# Output of a DFT surrogate

[ML-r2SCAN+rVV10 with HSE06 band edges] DyNiSb(110)/InBr(010) heterostructure (remark: 4f levels left out): valence offset (film less substrate) = 0.81 eV
[ML-r2SCAN+rVV10 with HSE06 band edges] CuBSe2(110)/CuAlTe2(110) heterostructure: valence offset (film less substrate) = -0.14 eV
[ML-r2SCAN+rVV10 with HSE06 band edges] P4/nmm WO3(001) on P21/c SrNb2O6(010): valence offset (film less substrate) = -0.73 eV
[ML-r2SCAN+rVV10 with HSE06 band edges] C2/c Y2SiO5(20-1) on R-3m B6As(0001), fit 2: valence offset (film less substrate) = -2.53 eV